formula & functional & remark & predicted E_Tauc [eV] \\
\hline
amorphous Al51Ti24Nb17Sc8 oxide & ML-r2SCAN with HSE06's shift & a learned potential made the glass; this method failed a lab check & 4.30 \\
non-crystalline Hf0.49Si0.21Zr0.21Ta0.09O2.045 & ML-r2SCAN with HSE06's shift & a learned potential made the glass; this method failed a lab check & 5.23 \\
non-crystalline In0.09Sb0.39Se0.52 & ML-r2SCAN with HSE06's shift & a learned potential made the glass; this method failed a lab check & 1.09 \\
amorphous Ta54Si35Pt11 oxide & ML-r2SCAN with HSE06's shift & a learned potential made the glass; this method failed a lab check & 4.63 \\
non-crystalline Hf0.79Ti0.17Al0.04O1.98 & ML-r2SCAN with HSE06's shift & a learned potential made the glass; this method failed a lab check & 4.33 \\
amorphous Mg68Si32 oxynitride with 14% N & ML-r2SCAN with HSE06's shift & a learned potential made the glass; this method failed a lab check & 4.72 \\
non-crystalline AlSrHfOxNy (Al:Sr:Hf = 69:16:15, O:N = 94:6) & ML-r2SCAN with HSE06's shift & a learned potential made the glass; this method failed a lab check & 5.20 \\
amorphous Hf81B19 oxynitride with 51% N & ML-r2SCAN with HSE06's shift & a learned potential made the glass; this method failed a lab check & 3.34 \\
non-crystalline Nb0.45Te0.45Si0.1O2.225 & ML-r2SCAN with HSE06's shift & a learned potential made the glass; this method failed a lab check & 3.75 \\
non-crystalline Ge0.03Sb0.39Se0.58 & ML-r2SCAN with HSE06's shift & a learned potential made the glass; this method failed a lab check & 1.31 \\
non-crystalline Ge0.39Sb0.22Te0.09Se0.3 & ML-r2SCAN with HSE06's shift & a learned potential made the glass; this method failed a lab check & 0.48 \\
amorphous Na53Al21Zr14Mg12 oxide & ML-r2SCAN with HSE06's shift & a learned potential made the glass; this method failed a lab check & 4.67 \\
amorphous Al35Si26Ta25Cu14 oxide & ML-r2SCAN with HSE06's shift & a learned potential made the glass; this method failed a lab check & 4.75 \\
non-crystalline HfAlOxNy (Hf:Al = 77:23, O:N = 52:48) & ML-r2SCAN with HSE06's shift & a learned potential made the glass; this method failed a lab check & 3.42 \\
amorphous As16Ge6Te62Sb16 & ML-r2SCAN with HSE06's shift & a learned potential made the glass; this method failed a lab check & 0.59 \\
amorphous Nb81Mo19 oxide & ML-r2SCAN with HSE06's shift & a learned potential made the glass; this method failed a lab check & 4.01 \\